# Neural-network predictions

formula & space group & system & method & remark & (0/-1) charge transition level above the VBM [eV] \\
\hline
orthorhombic Ba2SrF6 & Immm & Ba antisite on the Sr site & ML-DD-RSH-CAM & further charges may be stable & 9.34 \\
orthorhombic K2P2S6 & Immm & S antisite on the K site & ML-r2SCAN+rVV10 with HSE06 band edges & further charges may be stable & 1.22 \\
hexagonal WTe2 (tungsten telluride) & P63/mmc & N-for-Te substitution & ML-r2SCAN+rVV10 with HSE06 band edges & further charges may be stable & 0.46 \\
monoclinic Ca2Zn3Cd3Se4S4 & P21/c & Zn antisite on the Se site & ML-DD-RSH-CAM & further charges may be stable & 2.80 \\
sperrylite (platinum diarsenide) & - & Si-for-As substitution & ML-r2SCAN with HSE06 band edges & further charges may be stable & 0.00 \\
Ba3S4Cl2 & C2/c & O on Cl's site & ML-HSE06 & further charges may be stable & 0.72 \\
tetragonal CuBSe2 & I-42d & Si-for-B substitution & ML-r2SCAN with HSE06 band edges & further charges may be stable & 1.69 \\
GeS2 & I41/acd & Mn on Ge's site & ML-HSE06 & further charges may be stable & 1.22 \\
rhombohedral Bi2Te3 (bismuth(III) telluride) & R-3m & Mn-for-Bi substitution & ML-HSE06 & further charges may be stable & 0.03 \\
orthorhombic BeSiN2 (beryllium silicon nitride) & Pna21 & Li-for-Be substitution & ML-HSE06 & further charges may be stable & 0.70 \\
tetragonal MgZnSn2As4 & I-4 & B-for-Sn substitution & ML-r2SCAN+rVV10 with HSE06 band edges & further charges may be stable & 0.00 \\
MgTiIrAl & F-43m & Fe on Al's site & ML-r2SCAN with HSE06 band edges & further charges may be stable & 0.50 \\
Ti2RhIrAs2 & Pm & Te on As's site & ML-r2SCAN with HSE06 band edges & further charges may be stable & 1.72 \\
orthorhombic ordered Hg0.5Zn0.5Se & Pna21 & Li-for-Zn substitution & ML-r2SCAN+rVV10 with HSE06 band edges & further charges may be stable & 0.03 \\
tetragonal AgCd2AlS4 & I-42m & Mg-for-Al substitution & ML-r2SCAN with HSE06 band edges & further charges may be stable & 0.49 \\
monoclinic CsO2 (cesium superoxide) & P21/c & Cs vacancy defect & ML-HSE06 & further charges may be stable & 0.66 \\